# Properties predicted by machine learning

Calculations on Ge5Si3O16 (Cmmm) with ML-r²SCAN yield an effective mass of electrons of 0.36 mₑ.
With ML-r2SCAN+rVV10, we obtain for GdSbBr6 (C2) an effective mass of electrons of 10.5 mₑ.
Calculations on LiAc2BiO6 (P21/c) with ML-r²SCAN yield an effective mass of electrons of 0.86 mₑ.
Calculations on BaV2WO6 (P-62m) with ML-r²SCAN yield an effective mass of electrons of 3.5 mₑ.
Calculations on Ti4Ag5BO12 (I4_1) with ML-r²SCAN yield an effective mass of electrons of 1.06 mₑ.
Calculations on Ba3ZnTiWO9 (P6_3mc) with ML-r²SCAN yield an effective mass of electrons of 2.21 mₑ.
Calculations on Ta3BrCl7 (Cm) with ML-r2SCAN+rVV10 yield an effective mass of electrons of 6.7 mₑ.
Calculations on La6TaPO14 (Pna2_1) with ML-r²SCAN yield an effective mass of electrons of 4.8 mₑ.
With ML-r²SCAN, we obtain for Er3CuSnS7 (P6_3) an effective mass of electrons of 0.70 mₑ.
Calculations on C6H11S3O6 (P-1) with ML-r2SCAN+rVV10 yield an effective mass of electrons of 6.8 mₑ.
With ML-r2SCAN+U, we obtain for Sr3Cd2Ni2F14 (P4_2/mnm) an effective mass of electrons of 0.61 mₑ.
Calculations on MgZnZrO4 (Imma) with ML-r²SCAN yield an effective mass of electrons of 0.52 mₑ.
With ML-r2SCAN+rVV10, we obtain for orthorhombic perovskite SmGaO3 an effective mass of electrons of 0.44 mₑ.
Calculations on HoCoTe3 (Pnma) with ML-r2SCAN+rVV10 yield an effective mass of electrons of 0.87 mₑ.
With ML-r2SCAN+rVV10, we obtain for Cr2S2ICl (Pmm2) an effective mass of electrons of 0.68 mₑ.
With ML-r2SCAN+rVV10, we obtain for Be3H8C9Cl4 (R3) an effective mass of electrons of 1.93 mₑ.
With ML-r2SCAN+rVV10, we obtain for Na7LiBi8Te16 (Fd-3m) an effective mass of electrons of 0.260 mₑ.
Calculations on Na3Ag5F8 (R-3m) with ML-r²SCAN yield an effective mass of electrons of 0.52 mₑ.
With ML-r²SCAN, we obtain for CsHg(NO3)Cl2 (P63/mmc) an effective mass of electrons of 1.30 mₑ.
With ML-r2SCAN+U, we obtain for MnMoF6 (R-3) an effective mass of electrons of 18.0 mₑ.
With ML-r2SCAN+rVV10, we obtain for Cs3CeSe3 (P213) an effective mass of electrons of 14.2 mₑ.
Calculations on CsUO3Cl (P2_1/m) with ML-r²SCAN yield an effective mass of electrons of 24.6 mₑ.
With ML-r²SCAN, we obtain for Al24VB7N32 (P1) an effective mass of electrons of 8.6 mₑ.
Calculations on K2Sm2IrO7 (R-3c) with ML-r²SCAN yield an effective mass of electrons of 6.0 mₑ.